Within ML-r2SCAN, the (102) face of tetragonal HgGaAlGeAs4 in #113 is found to have an E_vac − E_VBM of 5.2 eV.
Within ML-r2SCAN, orthorhombic Li7Zn8N4O4 in #47 is found to have a ρ(300 K) of 21 uOhm cm.
a Ni3Sb contact on Si(110), with Sn segregated at the interface was studied in ML-r2SCAN with HSE06 band edges (remark: this method failed a lab check), where its electron barrier height equals 0.5 eV.
Within ML-r2SCAN, an isolated Fe impurity in Mo (molybdenum) is found to have a ΔH_sol (elemental solute reference) of 0.6 eV.
non-crystalline AlO1.091N0.273 was studied in ML-r2SCAN with HSE06's shift (remark: a learned potential made the glass; this method failed a lab check), where its estimated Tauc bandgap Eg equals 4.8 eV.
Within ML-r2SCAN+rVV10, tetragonal Tl2InTe2Au in #129 is found to have a heat of formation of -0.3 eV atom⁻¹.
tetragonal Zr2CoNi9 in #123 was studied in ML-r2SCAN, where its estimated energy band gap equals 0.0 eV.
Within ML-r2SCAN, NiMn2As2 in I4/mmm is found to have a compression modulus of 78 GPa.